Properties predicted by machine learning:

## KCrHf2Se6 [C2], (001) surface plane
ML-r²SCAN+rVV10 results
ionization potential (IP): 3.21 eV

## MgCrF5 [P21/c], (010) surface
ML-r2SCAN results
ionization potential (IP): 7.00 eV

## NiMnV4O12 [P-1], (201) surface plane
ML-r²SCAN+U results
ionization potential (IP): 6.90 eV

## RaAc2O4 [R-3m], (01-15) surface plane
ML-r²SCAN+rVV10 results
ionization potential (IP): 3.98 eV

## LiIn2AgS4 [Cmmm], (010) surface plane
ML-r²SCAN+rVV10 results
ionization potential (IP): 5.42 eV

## GaSbS [Pbam], (110) surface plane
ML-r²SCAN+rVV10 results
ionization potential (IP): 5.41 eV

## ThZr2N4 [Fd-3m], (100) surface plane
ML-r2SCAN results
ionization potential (IP): 3.72 eV

## MnAl4ZnTe8 [I-4], (100) surface
ML-r2SCAN results
ionization potential (IP): 5.53 eV